Surrogate-model predictions

Formula  Space group  Case  Theory  Remark  Result
β-silicon nitride  P63/m, No. 176  Ba incorporated on the Si sublattice next to P incorporated on the Si sublattice  estimated HSE  -  binding energy (positive if they attract) (Fermi level at the valence band's top) 0.35 eV
m-hafnia  -  As incorporated on the Hf sublattice next to Sr incorporated on the Hf sublattice  ML-predicted HSE  -  binding energy (positive if they attract) (As_Hf(-1) + Sr_Hf(-2) → As_Hf–Sr_Hf(-3)) 0.01 eV
3C-silicon carbide  -  As incorporated on the C sublattice next to B incorporated on the C sublattice  estimated HSE  -  binding energy (positive if they attract) (Fermi level at the valence band's top) 0.2 eV
α-Al2O3  R-3c  Mn on Al's site next to interstitial Fe  estimated HSE  shallow levels aren't counted  transition level below conduction band (0/-1) 2.46 eV
wurtzite gallium(III) nitride  P63mc, No. 186  Sn incorporated on the Ga sublattice next to a vanadium interstitial defect  ML-predicted HSE  shallow levels aren't counted  transition level above valence band (+4/+3) 0.78 eV
m-zirconium dioxide  -  Ba incorporated on the Zr sublattice next to Na incorporated on the Zr sublattice  estimated HSE  shallow levels aren't counted  transition level above valence band (-3/-5) 2.56 eV
HfZrO4  Pc  Al on Zr's site next to interstitial N, an ordered alloy  ML-HSE  -  binding energy (positive if they attract) (Fermi level at mid-gap) 0.51 eV
BN  F-43m  Re on B's site next to a vacancy of B  ML-predicted HSE  -  binding energy (positive if they attract) (Re_B(+2) + v_B(0) → Re_B–v_B(+2)) 1.12 eV
beta-Ga2O3  C2/m  Mg on Ga's site next to Na on Ga's site  ML-predicted HSE  -  binding energy (positive if they attract) (Mg_Ga(0) + Na_Ga(0) → Mg_Ga–Na_Ga(0)) 0.81 eV
bixbyite indium(III) oxide  Ia-3, No. 206  Cd incorporated on the In sublattice next to N incorporated on the O sublattice  surrogate HSE  -  binding energy (positive if they attract) (between neutral defects) 1.46 eV
hexagonal La2O3  P-3m1  S on O's site next to Si on O's site  surrogate HSE  -  binding energy (positive if they attract) (S_O(0) + Si_O(+4) → S_O–Si_O(+4)) 1.17 eV
trigonal SiO2 (silicon dioxide)  P3221, No. 154  Zr diffusing interstitially, α-quartz, q=0  estimated r²SCAN  -  migration barrier 1.25 eV